Estimates, from a fitted model

# ML-estimated ε_∞; ML-estimated average volume per atom [Å³ per atom]; ML-estimated formation enthalpy [eV/atom]; ML-estimated total thermal conductivity [W/(m K)]; ML-estimated incompressibility [GPa]
Sn2Sb2Te4Se (R-3m) is 39 30.9 -0.27 0.49 37
Ag0.02Li0.98F (silver lithium fluoride) is 1.8 8.36 -3.14 8 65
Nd2Ge2SeS4 is 10 22.8 -1.44 0.8 59
Ca12TlB3Cl18O8 is 2.9 21.0 -2.76 1.1 36
Mg2Ba2Al12O22 (magnesium barium aluminum oxide) is 2.7 12.73 -3.45 3.4 110
AuI2 (gold iodide) is 9 34.5 -0.05 1.1 17
InB2N3 (P6_3mc, #186) is 5.1 9.26 -0.60 14 220
K0.089Cu0.801Ge2.6P2.5 is 13 20.0 -0.12 3.1 51
MgRh2S4 (magnesium rhodium sulfide) is 9 18.21 -0.81 6.3 100
SrFe2B2O7 is 3.7 11.21 -2.42 5.2 110
KRbBrF5 is 2.2 18.46 -1.95 0.66 18
Mg0.84Fe0.16O (magnesium iron oxide) is 3.3 9.56 -2.81 7.7 160
Cd0.85Zn0.15O (cadmium zinc oxide) is 5.1 12.60 -1.39 4.1 150
TbGaO3 (terbium gallium oxide) (Pnma, #62) is 4.0 11.17 -3.12 5.7 190
BaF3 (barium fluoride) (Pnma, #62) is 2.9 15.56 -3.28 1.7 52
NaCa4(BN2)3 is 3.9 13.51 -1.24 4.0 90